# Properties predicted by machine learning for known or invented materials (not calculations)

When triclinic Cs8Rb4ZrPb5Sn3S4 in P1 is calculated with ML-r2SCAN+rVV10, the cohesive energy is 2.89 eV/atom.

When Eu2Si in Pnma is calculated with ML-r²SCAN, the 700–1350 nm absorption cross section per volume of a sphere in water in the small-particle limit is 5.07 μm²/μm³.

We ran ML-r²SCAN on orthorhombic Si3Ni4B3Ir2 in Pmma and found that its Debye temperature is 496 K.

We ran ML-r2SCAN+rVV10 shifted to the HSE06 gap on monoclinic C5H5Li2Cl2NS in P2_1/c and found that its threshold energy for direct absorption of 1 per micrometer is 4.21 eV.

We ran ML-r²SCAN on orthorhombic Lu2Nb5CuB15 in Pmm2 and found that its Young's modulus E is 485 GPa.

When tetragonal Ni3Cu2Ga5 in P4/mmm is calculated with ML-r²SCAN, the speed of longitudinal sound waves is 4.94 km s⁻¹.

We ran ML-r²SCAN on triclinic Cs2K2ZrU2IrO12 in P-1 and found that its phonon free energy at 298 K is 10 meV per atom.

We ran ML-r2SCAN+rVV10 on Cu2RuCl6 in R-3 and found that its transport spin polarization is -97 %.

When trigonal Y16Mg2P8S7 in P-3m1 is calculated with ML-r²SCAN, the N(EF) is 0.332 per eV per atom.

We ran ML-r²SCAN on tetragonal ordered Ti0.5Hf0.5 in P4/nmm and found that its phonon free energy at 50 K is 25.4 meV per atom.

We ran ML-r²SCAN on rhombohedral Hf2NbP in R3m and found that its lowest Drude plasma frequency is 2.31 eV.

We ran ML-r²SCAN on tetragonal MgHfPt6 in P4/mmm and found that its ħω_p (max) is 4.78 eV.

We ran ML-r2SCAN+rVV10 on the I4/mmm tungsten disilicide (001)/Pm-3m SrHg(100) interface, fit 4 and found that its work function difference (film minus the substrate) is 1.24 eV.

When a V_S center in orthorhombic Ag2ZnSiS4 in Pmn2_1 (in the growth that favours it most) is calculated with ML-r2SCAN with HSE06 band edges (remark: further charges may be stable), the defect formation energy of the -1 charge state for EF at the valence band edge is 3.65 eV.

When tetragonal CrAl2Ge in P4/mmm is calculated with ML-r²SCAN, the imaginary part of the dielectric function at 633 nm is 26.2.

We ran ML-r²SCAN on LaScCF2 in P3m1 and found that its absolute hydrostatic piezoelectric constant dh is 2.22 pC/N.

When La2TlAu3 in Pmm2 is calculated with ML-r²SCAN, the Re εr at 633 nm wavelength is -4.8.

When monoclinic Li5Th3Zr2Ag5Te15 in P2_1/c is calculated with ML-r2SCAN+rVV10 shifted to the HSE06 gap, the birefringence Δn at 589 nm is 0.40.

When tetragonal Au2ZrPd9 in P4/mmm is calculated with ML-r²SCAN, the ε2 at 3 eV excluding the intraband (Drude) term is 13.5.

We ran ML-r²SCAN on orthorhombic K2O (potassium monoxide) in Imma and found that its cohesive energy is 2.66 eV/atom.

We ran ML-r2SCAN+rVV10 on orthorhombic HfSnSeS3 in Pmn2_1 and found that its zero-point vibrational energy is 33.8 meV per atom.

When orthorhombic Ca2GaSbS5 in Pnma is calculated with ML-r2SCAN+rVV10 shifted to the HSE06 gap, the ideal solar cell efficiency for a 0.5 μm thick absorber with direct absorption only is 5.0 %.

We ran ML-r²SCAN on orthorhombic Zr2MgPt2Ge3 in Cmcm and found that its ε2 at 1 eV excluding the intraband (Drude) term is 26.2.

We ran ML-r2SCAN with HSE06 band edges on a H_i center in orthorhombic ordered Mg0.25Zn0.75O in Pmn2_1 (remark: further charges may be stable) and found that its donor ionization energy (0/+) is 0.03 eV.